Y11Co4Al9 (space group Cmmm)
functional: ML-r²SCAN
predicted band gap: 0.0 eV

ZnLiGe (space group F4̄3m)
functional: ML-r²SCAN
formation energy: -0.2 eV per atom